Neither calculated nor measured, every value below is a machine-learned model's estimate of what the named method would find. Some random noise has been added.

The entry for Zn on a host lattice site sitting between the LaC2 film and the Si(001) surface (remark: an idealized interface) records the ML-predicted DFT-r2SCAN segregation energy per atom (most stable interface position minus a position inside the semiconductor) as -1.3 eV.
We report the ML-predicted DFT-HSE06 complex binding energy for neutral defects (> 0 is attractive) for a vanadium interstitial defect paired with a P-on-Ti substitution in anatase (TiO₂) as 0.6 eV.
Within ML-predicted r2SCAN+rVV10, the relaxed work of adhesion for RuAl(110) on YB2(10-11) (aluminium diboride structure) with 13.7 H atoms per square nanometre where the two meet (remark: this method has passed no lab check, and failed one on pairs that react) comes to 2.0 J/m2.
In ML-predicted DFT-HSE06, the binding energy (positive if they attract) (between neutral defects) associated with the Sn_Zn–Te_Se complex in zinc-blende ZnSe (F-43m, no. 216) is about 0.7 eV.
Method: ML-predicted DFT-r2SCAN; property: segregation energy; structure: the Sc3Si5 (AlB2 type with ordered vacancies)/Si(001) interface with the Pt interstitial (remark: an idealized interface); value: -3.5 eV.
